# Neural-network predictions for possibly hypothetical materials

Rh in Cu at 800 K
functional: ML-DFT-r2SCAN
Gibbs free energy of grain boundary segregation: -0.13 eV

Ca in Cu at 850 K
functional: ML-DFT-r2SCAN
Gibbs free energy of grain boundary segregation: -1.33 eV

Mo in Pd at 600 K
functional: ML-DFT-r2SCAN
Gibbs free energy of grain boundary segregation: -0.17 eV

Bi in Ag at 600 K
functional: ML-DFT-r2SCAN
Gibbs free energy of grain boundary segregation: -0.33 eV

platinum containing dissolved fluorine at 900 kelvin
functional: ML-DFT-r2SCAN
Gibbs free energy of grain boundary segregation: -0.57 eV

copper containing dissolved arsenic at 500 kelvin
functional: ML-DFT-r2SCAN
Gibbs free energy of grain boundary segregation: -0.62 eV

copper containing dissolved hydrogen at 500 kelvin
functional: ML-DFT-r2SCAN
Gibbs free energy of grain boundary segregation: -0.22 eV

silver containing dissolved yttrium at 700 kelvin
functional: ML-DFT-r2SCAN
Gibbs free energy of grain boundary segregation: -0.39 eV

tantalum containing dissolved sodium at 650 kelvin
functional: ML-DFT-r2SCAN
Gibbs free energy of grain boundary segregation: -1.01 eV

aluminum containing dissolved palladium at 750 kelvin
functional: ML-DFT-r2SCAN
Gibbs free energy of grain boundary segregation: -0.37 eV

platinum containing dissolved cadmium at 850 kelvin
functional: ML-DFT-r2SCAN
Gibbs free energy of grain boundary segregation: -0.18 eV

H solute in hcp Co at 700 K
functional: ML-DFT-r2SCAN
Gibbs free energy of grain boundary segregation: -0.17 eV

Sr solute in hcp Co at 900 K
functional: ML-DFT-r2SCAN
Gibbs free energy of grain boundary segregation: -1.83 eV

copper containing dissolved phosphorus at 700 kelvin
functional: ML-DFT-r2SCAN
Gibbs free energy of grain boundary segregation: -0.85 eV

platinum containing dissolved osmium at 450 kelvin
functional: ML-DFT-r2SCAN
Gibbs free energy of grain boundary segregation: 0.00 eV

N in Co at 400 K
functional: ML-DFT-r2SCAN
Gibbs free energy of grain boundary segregation: -0.70 eV

silver containing dissolved bismuth at 550 kelvin
functional: ML-DFT-r2SCAN
Gibbs free energy of grain boundary segregation: -0.33 eV

aluminum containing dissolved scandium at 550 kelvin
functional: ML-DFT-r2SCAN
Gibbs free energy of grain boundary segregation: -0.38 eV

platinum containing dissolved titanium at 900 kelvin
functional: ML-DFT-r2SCAN
Gibbs free energy of grain boundary segregation: 0.04 eV

aluminum containing dissolved tungsten at 900 kelvin
functional: ML-DFT-r2SCAN
Gibbs free energy of grain boundary segregation: -0.34 eV

Ca in Ta at 800 K
functional: ML-DFT-r2SCAN
Gibbs free energy of grain boundary segregation: -1.16 eV

aluminum containing dissolved molybdenum at 400 kelvin
functional: ML-DFT-r2SCAN
Gibbs free energy of grain boundary segregation: -0.36 eV

aluminum containing dissolved zinc at 400 kelvin
functional: ML-DFT-r2SCAN
Gibbs free energy of grain boundary segregation: -0.16 eV

Pt in Al at 550 K
functional: ML-DFT-r2SCAN
Gibbs free energy of grain boundary segregation: -0.57 eV